This document contains no calculations or measurements, only machine-learned estimates of what each named method would give. Some random noise has been added.

The table lists the ML-predicted HSE06 hybrid DFT attachment energy (one extra neutral interstitial joining a neutral cluster, positive if bound) for Ta at an interstitial site attached to a vacancy whose nearest neighbours include two Ga in silicon-I as 2.4 eV.
For Nb in an interstitial position next to O in an interstitial position (Nbᵢ–Oᵢ) in silicon (Si), the E_bind (neutral defects, positive = bound) expected from ML-predicted HSE06 hybrid DFT is 0.7 eV.
If ML-predicted HSE06 hybrid DFT is used for a substitutional Cr atom adjacent to a substitutional Al atom in α-Ge, the resulting pairing energy (neutral pair from neutral constituents, energy cost of separating the pair) is about 0.1 eV.
In the ML-predicted HSE06 hybrid DFT description of Fe on Si's site next to Hf on Si's site in zinc-blende SiGe (F-43m, an ordered alloy), the binding energy of the complex for neutral defects (positive = bound) is about 0.6 eV.
Method: ML-predicted HSE06 hybrid DFT; property: pairing energy for neutral defects (positive means attraction); structure: a Sn–Br defect pair (Sn_Ge–Br_Ge) in diamond-cubic Ge; value: 1.00 eV.
The ML-predicted HSE06 hybrid DFT interstitial trapping energy for one N atom in an interstitial position added to a single Te3V defect in Si (remark: all defects neutral) is 1.3 eV.
The E_bind (positive if bound) for neutral pair from neutral constituents for the (Cu_i–Ni_Ge) defect complex in zinc blende SiGe (F-43m, compositionally ordered alloy), according to ML-predicted HSE06 hybrid DFT, is 1.9 eV.
The value we adopt for the ML-predicted HSE06 hybrid DFT binding energy (positive if they attract) (between neutral defects) of an aluminum–calcium defect pair (Al(Si)–Ca(Si)) in diamond cubic silicon (Fd-3m) is 1.6 eV.
Evaluating the sequential binding energy (energy with which the preformed neutral cluster holds one further neutral interstitial) for the vacancy-dopant cluster Ge2V in diamond cubic Si (Fd-3m, cubic) after capturing the Li_i defect with ML-predicted HSE06 hybrid DFT gives 2.2 eV.
The entry for Cu on Ge's site next to interstitial Mn in diamond-cubic Ge (Fd-3m) records the ML-predicted HSE06 hybrid DFT binding energy of the complex (energy released on pairing) for neutral pair from neutral constituents as 1.9 eV.
For the binding energy of the complex for neutral pair from neutral constituents (energy released on pairing) for an As_Ge-Mg_Ge pair in zinc-blende Si0.5Ge0.5 (#216, ordered arrangement of the alloy atoms), the ML-predicted HSE06 hybrid DFT value is 1.4 eV.
Checked the ML-predicted HSE06 hybrid DFT association energy for neutral pair from neutral constituents (positive if bound) for the Ag–In complex (Ag_Ge–In_Si) in zincblende Si0.5Ge0.5 (F-43m, No. 216, an ordered alloy) and got about 0.4 eV.
For Ta on Si's site next to interstitial W in diamond cubic Si (Fd-3m), ML-predicted HSE06 hybrid DFT gives the binding energy (positive if they attract) (between neutral defects) as 1.36 eV.
